Compound	Space group	Case	Functional	Result
hexagonal HfTiCSe	P$\bar{6}$m2, No. 187	neutral V$_{\mathrm{C}}$ defect, C-rich	ML-DFT (r2SCAN)	formation energy 3.0 eV
Ga23SnB8N32	P1	-	ML-DFT (r2SCAN)	electronic permittivity by r2SCAN 5.7